{"compound": "Ca₂Al₂VSnF₁₅", "space_group": "Immm, orthorhombic", "method": "ML-HSE06", "ε_∞": 2.15}
{"compound": "CaFe₃Cr₈O₁₆", "space_group": "P4̄m2, tetragonal", "method": "ML-HSE06, on the structure from r2SCAN+U", "ε_∞": 4.78}
{"compound": "CuNb4O11", "space_group": "P6322", "system": "(10-12) surface, from the bulk band edges", "method": "ML-HSE06", "valence band maximum below the vacuum level [eV]": 8.24}
{"compound": "Zr₆MnSn₂", "space_group": "P6̄2m, hexagonal", "method": "ML-r²SCAN", "plasma energy ħω_p [eV]": 2.48}
{"compound": "MgO (001) (rock salt type) covered by Tl (0001)", "method": "ML-r2SCAN+rVV10", "remark": "this method failed a lab check", "separation work [J m-2]": 0.45}
{"compound": "C₈H₁₂CdN₆S₄(001) surface", "space_group": "P2₁/c, monoclinic", "system": "from the bulk band edges", "method": "ML-HSE06", "valence band maximum below the vacuum level [eV]": 6.84}
{"compound": "Ba₄Ca₃CdP₄Br₄", "space_group": "Pm, monoclinic", "method": "ML-r2SCAN+rVV10", "effective mass of electrons [m_0]": 0.49}
{"compound": "MoIr/InAlP₂ (001) stack", "method": "ML-r²SCAN", "interfacial energy σ [J m-2]": 0.87}
{"compound": "Lu₂ZrNbTlO₈", "space_group": "R3̄, rhombohedral", "method": "ML-HSE06", "predicted energy gap [eV]": 3.67}
{"compound": "HfH₂Ge(112) surface", "space_group": "I4/mmm, tetragonal", "method": "ML-r²SCAN", "vacuum work function [eV]": 4.14}
{"compound": "Nd₄Si₃S₁₂(101̄7) surface", "space_group": "R3c, rhombohedral", "system": "from the bulk band edges", "method": "ML-r²SCAN", "remark": "4f levels left out", "valence band maximum below the vacuum level [eV]": 6.34}
{"compound": "Sr₄AlNbO₈(001) surface", "space_group": "P4/ncc, tetragonal", "method": "ML-r²SCAN", "valence band maximum below the vacuum level [eV]": 3.69}